{"formula": "Ag1 S2 Sc4", "sg": "P6_3/mmc", "case": "neutral Ag vacancy (VAg), under silver-rich conditions", "xc": "ML-DFT (r2SCAN)", "formation enthalpy [eV]": 1.11}
{"formula": "Ga3 Sr6 Zn1", "sg": "Cc", "xc": "ML-DFT (r2SCAN)", "E_form [eV atom⁻¹]": -0.31}
{"formula": "Ce1 Li2 P2", "sg": "P-3m1", "xc": "ML-hybrid DFT (HSE06)", "predicted bandgap [eV]": 1.47}
{"formula": "amorphous GaGeTeSe (atomic ratio Ga:Ge:Te:Se = 8:39:48:5)", "xc": "ML-r²SCAN+D3", "remark": "a learned potential made the glass", "ΔEf [eV atom⁻¹]": -0.02}
{"formula": "Ca1 F6 Ni2", "sg": "P-31m", "case": "for T = 300 K", "xc": "ML-r²SCAN+U", "κ_lat without phonon-isotope scattering [W/mK]": 7.9}
{"formula": "2L-FeBr2", "xc": "ML-r²SCAN+rVV10", "remark": "this method failed a lab check", "work of adhesion (Wad) [J/m^2]": 0.214}
{"formula": "Ge1 P1 Ru2 Y1", "sg": "I4mm", "xc": "ML-DFT (r2SCAN)", "predicted bandgap [eV]": 0.00}
{"formula": "Cd1 Cu2 Se1 Sn1 Te3", "sg": "Cm", "case": "Se self-interstitial (Se_i)", "xc": "an ML model of the study of a defect (r²SCAN+rVV10, against HSE06's band edges)", "remark": "further charges may be stable", "defect formation energy for a midgap Fermi level, minimized over the allowed atomic chemical potentials [eV]": 1.90}